Rough figures, taken from calculations and perturbed at random

approximate HSE06 gives a C-for-O substitution adjacent to a N-for-O substitution in polar orthorhombic HfO<sub>2</sub> (Pca2<sub>1</sub>) a pairing energy for C<sub>O</sub><sup>••</sup> + N<sub>O</sub>′ → (C<sub>O</sub>-N<sub>O</sub>)<sup>•</sup> (energy released on pairing) of 3 eV.